compound  space group  method  birefringence in the long-wavelength limit
C7H12W2O6  P21  ML-r²SCAN+rVV10 shifted to the HSE06 gap  0.082
K2ZnCl2F2  F222, #22  ML-r²SCAN shifted to the HSE06 gap  0.053
Ag$_5$H$_{10}$C$_5$N$_6$Cl$_4$  P1  ML-r²SCAN+rVV10 shifted to the HSE06 gap  0.158
CoBaF$_5$  R3  ML-r²SCAN shifted to the HSE06 gap  0.036
CrOHF  P2$_1$2$_1$2$_1$  ML-r²SCAN+U shifted to the HSE06 gap  0.036
MoFe$_2$Zr$_3$NO$_{10}$  P2$_1$/m  ML-r²SCAN+U shifted to the HSE06 gap  0.192
HfCuTlS$_3$  Cmcm  ML-r²SCAN shifted to the HSE06 gap  0.200
PaKRb$_2$O$_4$  P2/m  ML-r²SCAN shifted to the HSE06 gap  0.111
Cs$_2$SbCl$_3$F$_2$  P$\bar{1}$  ML-r²SCAN+rVV10 shifted to the HSE06 gap  0.108
K2Na2TiSe4  I-42m  ML-r²SCAN+rVV10 shifted to the HSE06 gap  0.0134
Rb4Y3BiO8  P31m  ML-r²SCAN shifted to the HSE06 gap+SOC  0.069
Ge$_6$As$_2$Pd$_2$Se$_{19}$  P$\bar{6}$m2  ML-r²SCAN shifted to the HSE06 gap+SOC  0.154
CuSrSe$_2$  Pnma  ML-r²SCAN+rVV10 shifted to the HSE06 gap  0.99
Cu$_5$Hf$_3$Sb$_5$  C2  ML-r²SCAN shifted to the HSE06 gap  0.115
C$_{13}$H$_{15}$NO$_3$  Cc  ML-r²SCAN shifted to the HSE06 gap  0.181
MgV$_2$O$_{10}$P$_2$  C2  ML-r²SCAN+U shifted to the HSE06 gap  0.154
K3Li(SeO3)2  P-3  ML-r²SCAN shifted to the HSE06 gap  0.085
Ba3Ca3V2Se6S2  Cm  ML-r²SCAN+rVV10 shifted to the HSE06 gap  0.070
Bi$_5$Sn$_3$In$_2$Rb$_2$Cs$_3$  P$\bar{1}$  ML-r²SCAN shifted to the HSE06 gap  0.42
Zn$_7$H$_{12}$Br$_2$  P$\bar{6}$  ML-r²SCAN shifted to the HSE06 gap  0.040
AsO$_2$  P4/ncc  ML-r²SCAN+U shifted to the HSE06 gap  0.072
Hg$_9$Cs$_2$FrBr$_{14}$Cl$_7$  P1  ML-r²SCAN+rVV10 shifted to the HSE06 gap  0.208
BZrSbO6  P42nm  ML-r²SCAN shifted to the HSE06 gap  0.087
Ga$_5$NaS$_8$  P$\bar{4}$2m  ML-r²SCAN+rVV10 shifted to the HSE06 gap  0.038